Machine-learning estimates, not calculations

Mo (110) (Im-3m)/YOF (01-12) (R-3m) stack
functional: estimated r²SCAN+rVV10
remark: this method failed a lab check: work of separation
ideal work of separation: 1.27 J m⁻²

Ni3Si (100) (Pm-3m)/NbIr3 (100) (Pm-3m) stack
functional: estimated r²SCAN+rVV10
ideal work of separation: 5.52 J m⁻²

Na (110)/TiO2 (101) (rutile structure)
functional: estimated r²SCAN+rVV10
remark: this method failed a lab check: a work of adhesion's change between two substrates
ideal work of separation: 1.2 J m⁻²

Co2B (110) (I4/mcm)/TaSi2 (0001) (P6_422) stack
functional: estimated r²SCAN+rVV10
ideal work of separation: 4.81 J m⁻²